These calculated values have been blurred a little, so none is exact

- monoclinic ZrO2, nearest-neighbor pair of a V_O vacancy and La in place of one Zr atom: approximate HSE06 location of ε(+2/+1) above the valence band edge -0.08 eV
- baddeleyite-type HfO2, nearest-neighbor pair of an O atom at an interstitial site and substitutional Si on the Hf sublattice: approximate HSE06 transition level for +1/0 relative to the VBM 0.52 eV
- 4H-SiC in P63mc, F on C's site next to P on C's site: approximate HSE06 energy of the +2/+1 transition above the valence band top 2.46 eV
- cubic Y2O3, nearest-neighbour pair of the V_O defect and a vacant O site: approximate HSE06 +4/+3 ionization level above the VBM 2.18 eV
- silicon, Au_Si-N_Si complex: approximate HSE06 E(0/-1) − E_VBM 1.2 eV
- wurtzite AlN, Be on Al's site next to Hf on Al's site: approximate HSE06 (remark: at or just beyond a band edge in HSE06) transition level above valence band (-1/-2) 6.27 eV
- BN in F-43m, S on N's site next to Si on B's site: approximate HSE06 transition level above valence band (+1/0) 4.47 eV
- wurtzite GaN, Mn on Ga's site next to interstitial H: approximate HSE06 (remark: at or just beyond a band edge in HSE06) transition level above valence band (0/-1) 2.98 eV
- ZrSiO4 in I41/amd, nearest-neighbor pair of the Si vacancy and substitutional F on the O sublattice: approximate HSE06 (remark: F_O–v_Si can rearrange into a lower defect) 0/-3 level relative to the VBM 2.53 eV
- hafnon, HfSiO4, V_O vacancy beside a F atom occupying an O site: approximate HSE06 ε(-1/-2) referenced to the valence band edge 6.05 eV
- rock-salt MgO, substitutional N on the O sublattice: approximate HSE06 transition level above valence band (0/-1) 2.5 eV
- InGaZnO4 in P2/m, Sn on Ga's site next to W on In's site, an ordered alloy: approximate HSE06 (remark: Sn_Ga–W_In(+4) can rearrange into a lower defect; Sn_Ga–W_In(+4) may not be converged; Sn_Ga–W_In(+3) can rearrange into a lower defect) +4/+3 charge-state transition energy above the VBM 1.98 eV